Surrogate-model predictions

NiS (11-20) (R3m) on top of Sc3InN (111) (Pm-3m)
functional: ML-r²SCAN+rVV10
work of separation: 3.58 J/m²

Sc3InN (100) (Pm-3m) on top of Pt2Si (100) (I4/mmm)
functional: ML-r²SCAN+rVV10
work of separation: 3.34 J/m²

Ca (001)/RuO2 (110) interface
functional: ML-r²SCAN+rVV10
remark: this method has passed no lab check, and failed one on pairs that react
work of separation: 3.65 J/m²

Cmce CoGe2(110) on Pm-3n Cr3Si(111)
functional: ML-r²SCAN+rVV10
work of separation: 4.68 J/m²

Be (0001)/Nb2O5 (110) interface
functional: ML-r²SCAN+rVV10
remark: this method failed a lab check: a work of adhesion's change between two substrates
work of separation: 1.1 J/m²

MgF2 (101) (P4_2/mnm) on top of Te2O5 (10-1) (P2_1)
functional: ML-r²SCAN+rVV10
work of separation: 1.13 J/m²

BaO2 (001) (I4/mmm) on top of Ga2AsP (100) (P-4m2) [zincblende (110)]
functional: ML-r²SCAN+rVV10
work of separation: 0.49 J/m²

Cr5B3 (001) (I4/mcm) on top of Pd3Sn (100) (Pm-3m)
functional: ML-r²SCAN+rVV10
work of separation: 4.84 J/m²